# Neural-network predictions for known or invented materials (not simulated directly)

We ran ML-r2SCAN meta-GGA on one strontium and one vanadium atom with their lattice sites swapped in FO₄Sr₂V (P1̄, No. 2) (charge: 0) and found that its energy to exchange two nearby atoms is 6.0 eV. When one germanium and one palladium atom with their lattice sites swapped in GePdSr (P2₁3, No. 198) (charge: 0) is calculated with ML-r2SCAN meta-GGA, the energy to exchange two nearby atoms is 1.6 eV. When one hafnium and one silicon atom with their lattice sites swapped in HfO₆Si₂ (C2/m, No. 12) (charge: 0) is calculated with ML-r2SCAN meta-GGA, the energy to exchange two nearby atoms is 3.2 eV. We ran ML-r2SCAN meta-GGA on one silver and one vanadium atom with their lattice sites swapped in AgV₃ (Pm3̄n, No. 223) (charge: 0) and found that its energy to exchange two nearby atoms is 0.4 eV. We ran ML-r2SCAN meta-GGA on one ruthenium and one yttrium atom with their lattice sites swapped in CIrRu₂Y (P4/mmm, No. 123) (charge: 0) and found that its energy to exchange two nearby atoms is 5.0 eV. When Nb and B on each other's sites in Nb5B3 (P63/mmc) (charge: 0) is calculated with ML-r2SCAN meta-GGA, the energy to exchange two nearby atoms is 5.7 eV. We ran ML-r2SCAN meta-GGA on one silicon and one beryllium atom with their lattice sites swapped in beryllium orthosilicate (Be₂SiO₄) (I4₁/a, No. 88) (charge: 0) and found that its energy to exchange two nearby atoms is 3.3 eV. When one molybdenum and one magnesium atom with their lattice sites swapped in MgMo (Pmma, No. 51) (charge: 0) is calculated with ML-r2SCAN meta-GGA, the energy to exchange two nearby atoms is 1.6 eV. When one tantalum and one aluminum atom with their lattice sites swapped in Al₃Fe₂₇Sb₁₉Ta₂₀ (R3m, No. 160) (charge: 0) is calculated with ML-r2SCAN+rVV10, the energy to exchange two nearby atoms is 0.6 eV. When one silver and one nickel atom with their lattice sites swapped in Ag₄NiS₇Zr₂ (P1, No. 1) (charge: 0) is calculated with ML-r2SCAN meta-GGA, the energy to exchange two nearby atoms is 0.2 eV. When one nickel and one carbon atom with their lattice sites swapped in C₅In₄NiSr (Cmce, No. 64) (charge: 0) is calculated with ML-r2SCAN meta-GGA, the energy to exchange two nearby atoms is 2.4 eV. When one strontium and one silicon atom with their lattice sites swapped in strontium monosilicide (SrSi) (Cmcm, No. 63) (charge: 0) is calculated with ML-r2SCAN meta-GGA, the energy to exchange two nearby atoms is 5.1 eV. We ran ML-r2SCAN+U on Co and Sc on each other's sites in CuCoSc2O5 (R3c) (charge: 0) and found that its energy to exchange two nearby atoms is 0.3 eV. When one aluminum and one iron atom with their lattice sites swapped in AlFeO₃ (Pnma, No. 62) (charge: 0) is calculated with ML-r2SCAN meta-GGA, the energy to exchange two nearby atoms is 0.5 eV. When one magnesium and one germanium atom with their lattice sites swapped in magnesium metagermanate (MgGeO₃) (P2₁/c, No. 14) (charge: 0) is calculated with ML-r2SCAN meta-GGA, the energy to exchange two nearby atoms is 2.3 eV. When one palladium and one germanium atom with their lattice sites swapped in FeGePd₃Zn₃ (P31m, No. 157) (charge: 0) is calculated with ML-r2SCAN meta-GGA, the energy to exchange two nearby atoms is 0.5 eV.